Machine-learning estimates for known or invented materials:

Q: What does ML-r2SCAN with HSE06 band edges give for F_O in AlCuB₂O₅ (Pmn2₁) (at the chemical potential limit most favorable to the defect) (remark: further charges may be stable)?
A: The defect formation energy E^f for a mid-gap Fermi level is 2.07 eV.

Task: estimate the ML-r2SCAN result for Va_Gd× in GdCrTeO₆ (P3̄1c) (Gd-rich growth conditions).
Answer: formation energy E_f 13.47 eV